Estimated by a model fitted to DFT

With surrogate DFT-HSE06, we obtain for a defect pair of sulfur substituting for oxygen and beryllium substituting for hafnium in baddeleyite-type hafnium oxide a binding energy Eb (positive means attraction) for (Be_Hf-S_O)^2+ formed from Be_Hf^2- + S_O^4+ of 5.31 eV.
Calculations on vanadium (V, which isn't a vacancy) on Si's site next to interstitial H in 3C-SiC in F-43m with estimated DFT-HSE06 yield a binding energy Eb (positive means attraction) for (vanadium_Si-H_i)^2+ formed from vanadium_Si^+ + H_i^+ of 0.37 eV.
Calculations on a defect pair of interstitial germanium and a substitutional lithium dopant in germanium with ML-estimated DFT-HSE06 yield a binding energy Eb (positive means attraction) for (Li_Ge-Ge_i)^+ formed from Li_Ge^- + Ge_i^2+ of 2.95 eV.
With surrogate DFT-HSE06, we obtain for a defect pair of hafnium substituting for silicon and calcium substituting for silicon in quartz (silica) in P3221, No. 154 a binding energy Eb (positive means attraction) for (Ca_Si-Hf_Si)^+ formed from Ca_Si^+ + Hf_Si^0 of 0.71 eV.
With ML-DFT-HSE06, we obtain for a defect pair of a substitutional oxygen dopant and a substitutional fluorine dopant in carbon in Fd-3m, No. 227 a binding energy Eb (positive means attraction) for (F_C-O_C)^2+ formed from F_C^+ + O_C^+ of 4.48 eV.
Calculations on a defect pair of interstitial oxygen and interstitial chromium in gallium arsenide with ML-DFT-HSE06 yield a binding energy Eb (positive means attraction) for EF = Ev + Eg/2 of 0.36 eV.
With estimated DFT-HSE06, we obtain for a defect pair of tin substituting for lanthanum and an oxygen antisite on the lanthanum site in A-lanthanum oxide a binding energy Eb (positive means attraction) for n-type limit, EF = Ec of -0.46 eV.
Calculations on As on N's site next to Zr on Si's site in beta-Si3N4 in P63/m with surrogate DFT-HSE06 yield a binding energy Eb (positive means attraction) for (As_N-Zr_Si)^- formed from As_N^0 + Zr_Si^- of 0.31 eV.
With ML-estimated DFT-HSE06, we obtain for a defect pair of interstitial gallium and potassium substituting for gallium in gallium nitride a binding energy Eb (positive means attraction) for (K_Ga-Ga_i)^2+ formed from K_Ga^- + Ga_i^3+ of 3.38 eV.
With ML-predicted DFT-HSE06, we obtain for a defect pair of calcium substituting for aluminum and arsenic substituting for nitrogen in aluminum nitride a binding energy Eb (positive means attraction) for (As_N-Ca_Al)^+ formed from As_N^+ + Ca_Al^0 of 1.4 eV.
Calculations on a vacancy of Al next to interstitial O in α-Al2O3 in R-3c with surrogate DFT-HSE06 yield a binding energy Eb (positive means attraction) for (v_Al-O_i)^3- formed from v_Al^3- + O_i^0 of 0.81 eV.
With ML-DFT-HSE06, we obtain for a defect pair of a zinc antisite on the gallium site and strontium substituting for zinc in IGZO in P2/m, No. 10 (compositionally ordered alloy) a binding energy Eb (positive means attraction) for (Sr_Zn-Zn_Ga)^- formed from Sr_Zn^0 + Zn_Ga^- of 0.04 eV.